{"compound": "trigonal Ga4Al12Ge15Te(0001)", "space_group": "P3m1, no. 156", "method": "ML-r²SCAN", "specific surface energy [J/m^2]": 0.67}
{"compound": "triclinic Sc7Ti4N12(2-21)", "space_group": "P-1, no. 2", "method": "ML-PBEsol", "specific surface energy [J/m^2]": 1.34}
{"compound": "Li24SeS7F8", "space_group": "R3", "system": "(0001) surface", "method": "ML-r²SCAN", "specific surface energy [J/m^2]": 0.44}
{"compound": "tetragonal Pt2Ni(101)", "space_group": "I4/mmm, no. 139", "method": "ML-PBEsol", "specific surface energy [J/m^2]": 2.25}
{"compound": "tetragonal MoTc4BeGe2(112)", "space_group": "I4/mcm, no. 140", "method": "ML-r²SCAN", "specific surface energy [J/m^2]": 2.08}
{"compound": "CaHf4N5", "space_group": "C2/m", "system": "(201) surface", "method": "ML-r²SCAN", "specific surface energy [J/m^2]": 1.74}
{"compound": "orthorhombic CaTcGaH2(001)", "space_group": "Cmcm, no. 63", "method": "ML-r²SCAN", "specific surface energy [J/m^2]": 1.11}
{"compound": "V3ON", "space_group": "R-3", "system": "(11-20) surface", "method": "ML-r²SCAN", "specific surface energy [J/m^2]": 2.16}
{"compound": "rhombohedral scandium orthoaluminate (ScAlO3)", "space_group": "R-3, no. 148", "system": "(3-1-21)-oriented surface", "method": "ML-r²SCAN", "specific surface energy [J/m^2]": 1.64}
{"compound": "PdPtSb", "space_group": "P63/mmc", "system": "(0001) surface", "method": "ML-r²SCAN", "specific surface energy [J/m^2]": 0.72}
{"compound": "rhombohedral Nb2S(0001)", "space_group": "R-3m, no. 166", "method": "ML-r²SCAN", "specific surface energy [J/m^2]": 0.97}
{"compound": "cubic Mg3Rh2Ni(100)", "space_group": "Fd-3m, no. 227", "method": "ML-r²SCAN", "specific surface energy [J/m^2]": 1.53}
{"compound": "CrMnAs2", "space_group": "Pnnm", "system": "(010) surface", "method": "ML-r²SCAN", "specific surface energy [J/m^2]": 1.12}
{"compound": "orthorhombic Ir2AuZn3(131)", "space_group": "Cmmm, no. 65", "method": "ML-r²SCAN", "specific surface energy [J/m^2]": 1.56}
{"compound": "tetragonal W2Rh9Cu(101)", "space_group": "P4/mmm, no. 123", "method": "ML-r²SCAN", "specific surface energy [J/m^2]": 2.68}
{"compound": "monoclinic scandium sesquisulfide (Sc2S3)", "space_group": "P2_1/m, no. 11", "system": "(100)-oriented surface", "method": "ML-r²SCAN+rVV10", "specific surface energy [J/m^2]": 0.57}